La2Ga5Ir2Pt (space group R3)
functional: ML-r2SCAN
Drude plasma frequency: 3.0 eV

Y4CuS2 (space group P-1)
functional: ML-r2SCAN
Drude plasma frequency: 2.3 eV

Sr2MgSn3 (space group Fmmm)
functional: ML-r2SCAN
Drude plasma frequency: 2.8 eV

Fe3Ni4Pt2 (space group P-62m)
functional: ML-r2SCAN
Drude plasma frequency: 5.1 eV

Ca2Zn6Co5NiRu4 (space group C2)
functional: ML-r2SCAN
Drude plasma frequency: 2.8 eV

Zr3NbBi (space group C2/m)
functional: ML-r2SCAN
Drude plasma frequency: 2.4 eV

PrNpSn4B5 (space group P-6m2)
functional: ML-r2SCAN, from the Fermi surface
mean plasma energy ħω_p: 3.8 eV

La6CoSn2 (space group P2_1/c)
functional: ML-r2SCAN
Drude plasma frequency: 1.4 eV

KZn2Po2 (space group Imma)
functional: ML-r2SCAN
Drude plasma frequency: 2.6 eV

HfTiB4 (space group Pmmm)
functional: ML-r2SCAN
Drude plasma frequency: 4.0 eV

YPu2O6 (space group Immm)
functional: ML-r2SCAN+U
Drude plasma frequency: 1.2 eV

La8Ge3Pt12Au16 (space group P2_1/c)
functional: ML-r2SCAN
Drude plasma frequency: 2.6 eV

Ti12BiC2NO2 (space group P4_2nm)
functional: ML-r2SCAN
Drude plasma frequency: 2.3 eV

YRuRh2B (space group P31m)
functional: ML-r2SCAN
Drude plasma frequency: 4.0 eV

Ni2InSe2S (space group Cc)
functional: ML-r2SCAN
Drude plasma frequency: 0.5 eV

Co5AuCu4 (space group P4/mmm)
functional: ML-r2SCAN
Drude plasma frequency: 6.1 eV

SrCaAgGa (space group F-43m)
functional: ML-r2SCAN
Drude plasma frequency: 4.7 eV

Sc4B2N3 (space group P-3m1)
functional: ML-r2SCAN
Drude plasma frequency: 3.3 eV

LaY3In4 (space group Pmma)
functional: ML-r2SCAN
Drude plasma frequency: 2.9 eV

Fe5Ir3 (space group Amm2)
functional: ML-r2SCAN
Drude plasma frequency: 4.0 eV

Pt4Si5Sn (space group P4/mmm)
functional: ML-r2SCAN
Drude plasma frequency: 5.2 eV

Cd6In3RhO12 (space group Fm-3m)
functional: ML-r2SCAN
Drude plasma frequency: 0.7 eV

Ba3IrPd (space group C2/m)
functional: ML-r2SCAN
Drude plasma frequency: 2.1 eV

Cu2MgCaSe4 (space group I-42m)
functional: ML-r2SCAN
Drude plasma frequency: 2.4 eV

La2ScPd3Al4 (space group P-4m2)
functional: ML-r2SCAN
Drude plasma frequency: 3.5 eV

La4Bi2SbP (space group P2/m)
functional: ML-r2SCAN+rVV10
Drude plasma frequency: 1.0 eV

La6Cu8Ta8O3 (space group C222)
functional: ML-r2SCAN
Drude plasma frequency: 2.4 eV

Ta3Se3S (space group Fmmm)
functional: ML-r2SCAN+rVV10, from the Fermi surface
mean plasma energy ħω_p: 2.4 eV

NbV5Ir2 (space group P-4m2)
functional: ML-r2SCAN
Drude plasma frequency: 4.0 eV

Sc2Ga7Ir5O24 (space group C222)
functional: ML-r2SCAN
plasma energy ħω_p (r2SCAN): 0.7 eV

Sr2Ni2Ag (space group C2/c)
functional: ML-r2SCAN
Drude plasma frequency: 2.7 eV

Tl5PbSi3 (space group C2/m)
functional: ML-r2SCAN
Drude plasma frequency: 3.1 eV